# Estimates from a network trained on simulations for real and hypothetical materials (not first-principles results)

ML-r²SCAN predicts that melt-quenched amorphous Ge33Sb21Te21Se25 (remark: a learned potential made the glass) has a static relative permittivity εr of 29.8.

ML-r²SCAN predicts that melt-quenched amorphous (Ta2O5)0.538(BaO)0.462 (remark: a learned potential made the glass) has a static relative permittivity εr of 15.8.

ML-r²SCAN predicts that melt-quenched amorphous (SnO2)0.72(TiO2)0.28 (remark: a learned potential made the glass) has a static relative permittivity εr of 16.9.

ML-r²SCAN predicts that melt-quenched amorphous (Ta2O5)0.57(K2O)0.43 (remark: a learned potential made the glass) has a static relative permittivity εr of 12.5.

ML-r²SCAN predicts that melt-quenched amorphous (Nb2O5)0.487(In2O3)0.252(GeO2)0.261 (remark: a learned potential made the glass) has a static relative permittivity εr of 17.5.

ML-r²SCAN predicts that melt-quenched amorphous Ge22Si11Sb27S40 (remark: a learned potential made the glass) has a static relative permittivity εr of 17.2.

ML-r²SCAN predicts that melt-quenched amorphous (SiO2)0.508(MgO)0.362(Ga2O3)0.073(B2O3)0.056 (remark: a learned potential made the glass) has a static relative permittivity εr of 6.53.

ML-r²SCAN gives amorphous Al65N15Ti10Zr10 oxide (remark: a learned potential made the glass) a static relative permittivity εr of 12.0.

ML-r²SCAN predicts that melt-quenched amorphous (GeO2)0.721(Ga2O3)0.163(ZnO)0.116 (remark: a learned potential made the glass) has a static relative permittivity εr of 8.5.

ML-r²SCAN predicts that amorphous Cr74K26 oxide (remark: a learned potential made the glass) has a static relative permittivity εr of 9.6.

ML-r²SCAN gives melt-quenched amorphous (In2O3)0.667(Nb2O5)0.185(WO3)0.148 (remark: a learned potential made the glass) a static relative permittivity εr of 18.6.

ML-r²SCAN predicts that melt-quenched amorphous (SiO2)0.675(Ta2O5)0.179(La2O3)0.146 (remark: a learned potential made the glass) has a static relative permittivity εr of 10.7.